Learned estimates of DFT results for materials that may not exist:

ML-r²SCAN gives the (0001) facet of trigonal In$_2$Ge (P$\bar{3}$m1) a surface energy per unit area of 0.4 J m⁻².